Surrogate-model predictions for materials that may not exist

ML-r2SCAN+rVV10 predicts that the (100) surface of PbY5Te4 (F-43m) has a vacuum work function of 3.21 eV.
ML-r2SCAN+rVV10 predicts that the (110) surface of Pt5Ge4 (I4/m) has a vacuum work function of 4.73 eV.
ML-r²SCAN predicts that a (104)-oriented LuZrNi5HgIr3 surface (P4/mmm) has a vacuum work function of 4.47 eV.
ML-r²SCAN gives the (02-21) surface of Zr6CN3 (R3) a vacuum work function of 3.06 eV.
ML-r²SCAN gives the (11-22) surface of LiSrNi2Ga2 (P-3m1) a vacuum work function of 3.17 eV.
ML-r²SCAN gives a (10-11)-oriented Mn3Pt surface (P63/mmc) a vacuum work function of 3.99 eV.
ML-r²SCAN gives a (332)-oriented LaTaSn2Rh2 surface (I4/mcm) a vacuum work function of 3.89 eV.
ML-r²SCAN gives a (42-3)-oriented PtCu2Ga2 surface (C2/m) a vacuum work function of 4.70 eV.
ML-r²SCAN gives a (110)-oriented Ru5As surface (C2/m) a vacuum work function of 4.65 eV.
ML-r²SCAN gives a (331)-oriented HfV2 surface (Fd-3m) a vacuum work function of 3.66 eV.
ML-PBEsol gives a (211)-oriented WMn surface (P4/nmm) a vacuum work function of 4.31 eV.
ML-r²SCAN predicts that a (0001)-oriented Mo2Tc2C3 surface (P63/mmc) has a vacuum work function of 4.29 eV.
ML-r²SCAN gives the (10-12) surface of Sr2NiAs2 (P63/mmc) a vacuum work function of 3.17 eV.
ML-r²SCAN gives the (001) surface of YIrPtGe2 (P4/nmm) a vacuum work function of 3.86 eV.
ML-r²SCAN gives a (11-21)-oriented Ba6RhSb2 surface (P-62m) a vacuum work function of 2.23 eV.
ML-PBEsol gives a (0001)-oriented Ti3C2Sb surface (P-3m1) a vacuum work function of 5.13 eV.
ML-r²SCAN gives a (10-12)-oriented CaPtIn surface (P-62m) a vacuum work function of 3.44 eV.
ML-r²SCAN predicts that a (110)-oriented Cr2Fe6Se9O3 surface (P4/mbm) has a vacuum work function of 5.59 eV.
ML-r2SCAN+rVV10 gives a (116)-oriented BeSn2As2 surface (I41/amd) a vacuum work function of 4.74 eV.
ML-r2SCAN+rVV10 predicts that a (100)-oriented Y4GeBiSe2 surface (P2/m) has a vacuum work function of 3.37 eV.
ML-r²SCAN predicts that a (201)-oriented Sr3Pd2Be surface (Pnma) has a vacuum work function of 2.64 eV.
ML-r²SCAN predicts that the (111) surface of Fe3O (P-4m2) has a vacuum work function of 4.38 eV.
ML-r²SCAN predicts that a (11-20)-oriented Pd4PtZn2Ag surface (R-3m) has a vacuum work function of 4.83 eV.
ML-r²SCAN gives a (130)-oriented CsTmCuTe3 surface (Cmcm) a vacuum work function of 4.56 eV.